Calculated results with some random noise added

{"compound": "baddeleyite-type HfO2", "system": "Mg on Hf's site next to Sn on Hf's site", "method": "approximate HSE06", "pair binding energy at total charge 0 [eV]": 0.12}